Ho3Pt2Ge3 (Cmcm) by ML-DFT (r2SCAN) → compression modulus 115 GPa
monolayer WSe2 on Ag(111) by ML-r2SCAN+rVV10 → work of adhesion W$_{adh}$ for rigid separation 0.64 J/m^2
thallium (0001)/sodium tantalate (001) by ML-r2SCAN+rVV10 (remark: this method failed a lab check) → work of separation 0.42 J/m^2
amorphous Ti$_{0.63}$Ca$_{0.18}$Si$_{0.19}$O$_{1.82}$ by ML-r2SCAN with HSE06's shift (remark: a learned potential made the glass; this method failed a lab check) → estimated Tauc band gap 4.28 eV
2L-TaC$_4$O$_4$F(H$_2$O)$_2$ by ML-r2SCAN+rVV10 (remark: this method failed a lab check) → work of separation 0.377 J/m^2
La$_3$YAlMoC$_7$(110) (P$\bar{4}$) by ML-DFT (r2SCAN) → WF 2.77 eV
TiAl$_2$/InAlAs$_2$ (001) interface by ML-r2SCAN with HSE06 band edges (remark: this method failed a lab check) → Schottky barrier height for electrons 0.42 eV
amorphous Ti$_{0.77}$Al$_{0.15}$Bi$_{0.08}$O$_{1.885}$ by ML-DFT (r2SCAN) (remark: a learned potential made the glass) → ε(0) 27.5
amorphous SiYMgO$_x$N$_y$ (Si:Y:Mg = 45:32:23, O:N = 77:23) by ML-DFT (r2SCAN) (remark: a learned potential made the glass) → estimated gap with tail states 3.53 eV
Ra$_5$Sb$_2$O$_2$(102) (P4/mmm) by ML-DFT (r2SCAN) → ionization energy 2.10 eV
Li$_3$SbO$_3$ (P$\bar{1}$), missing Sb atom (v$_{Sb}$) by ML-r2SCAN with HSE06 band edges (remark: further charges may be stable) → (0/+) thermodynamic transition level above the valence band edge 1.17 eV
1L gallium(II) sulfide in contact with titanium (10$\bar{1}$0) by ML-r2SCAN+rVV10 → work of adhesion W$_{adh}$ for rigid separation 6.65 J/m^2